Learned estimates of DFT results for known or invented materials (not calculations):

Crystal, Space group, Functional, Static εr
MoNpO₆, "R3̄, no. 148", "ML-r2SCAN+U, with HSE06's ε∞", 71